Estimates, from a fitted model

For each compound: ML-estimated heat of formation [eV atom⁻¹]; ML-estimated Debye temperature Θ_D [K]; ML-estimated bulk modulus [GPa]; ML-estimated volume per atom [Å³/atom]; ML-estimated H_V [gigapascals]
BaGeBr6 | -1.41, 149, 18.6, 32.7, 1.0
CuHgOF | -0.92, 174, 64, 14.58, 1.9
BaAlSiO4F | -3.56, 496, 100, 12.74, 6.6
Gd3As5O12 | -2.37, 325, 64, 15.17, 4.1
C2Se3 | 0.43, 155, 13.8, 22.2, 1.3
IBr3 | -0.16, 111, 8.6, 35.4, 0.67
Cs3P2 | -0.55, 123, 15.4, 39.3, 1.2
Yb2CoPtS2F8 | -2.69, 274, 63, 14.82, 4.6
TiAg3 | -0.01, 260, 108, 16.91, 1.6
RhI | -0.17, 175, 48.0, 23.9, 1.5
Tl3Pb | -0.03, 83.8, 33.8, 28.7, 0.21
P3Pd | -0.33, 400, 115, 16.98, 9
DyO2 (Fm-3m) | -3.31, 411, 188, 12.28, 8
Zn4Ga6TeS12 | -0.96, 314, 57, 21.5, 3.4
BaFe2S4 | -1.11, 235, 32.6, 22.6, 1.7
CaGd2Al2O7 | -3.64, 587, 179, 11.07, 12